Estimates, from a fitted model

ML-estimated Debye temperature [K]:
Rb3P11: 190
hexagonal BaNdTi2 (P6_3/mmc, no. 194): 170
CaHf5Ge2: 260
NaCu2Pd2: 290
NdSnTe: 220
tetragonal DyIn5Ir (P4/mmm, no. 123): 240
MgGeP2: 400
WTi2O6: 600
CeIr13: 340
CuP2Sr: 350
SrMo2P2: 330
Sr2NiTe0.7W0.3O6: 410
Cd0.8Mg0.2Te: 160
DyMoB4: 730
Pr0.98Sb0.7695Bi0.0405Te1.21: 220
Eu2GaSe3: 210
Sm0.15Ca2.85Au4Ge4: 210
Pt0.24Pd0.76: 270
Sb0.3PdPb1.7: 160
KBiSeO: 190
CeAuPb: 180
V0.6Nb0.4: 310
YAg3W4O12: 370
SbH6C3O: 230
P0.75N0.25: 380
Cs2InF5: 180
SnSb0.95Ge0.05: 200
LaNi2GeAs: 330
Dy2Ni1.94Tl0.1Cd0.9: 240
ScV0.97As0.03O4: 500
Er2Ni5P4: 400
Sr3Al2Ge6O18: 460